Na6Sc6Al4B2Se3O30 (Cmcm) by ML-DFT-r2SCAN => ionic permittivity 7.2
As16O41 (C2) by ML-DFT-r2SCAN => ionic permittivity 5.9
triclinic C18H14O2 (P-1) by ML-r2SCAN+rVV10 and HSE06 => ionic permittivity 0.69
monoclinic Ge2HgMg4S7 (Cc) by ML-DFT-r2SCAN => ionic permittivity 6.1